Predictions of a model fitted to DFT (not first-principles results):

When amorphous Co69Zr28P3 is calculated with ML-r2SCAN (remark: a learned potential made the glass), the ρ is 8.01 g cm⁻³.
When amorphous Mo69Hf14La10Nb7 oxide is calculated with ML-r2SCAN+rVV10 (remark: a learned potential made the glass), the ρ is 5.31 g cm⁻³.
We ran ML-r2SCAN+rVV10 on HfO2-CaO glass (molar ratio 54:46) (remark: a learned potential made the glass) and found that its ρ is 6.61 g cm⁻³.
We ran ML-r2SCAN+rVV10 on Te44Ga31Se15Ge10 glass (remark: a learned potential made the glass) and found that its ρ is 5.21 g cm⁻³.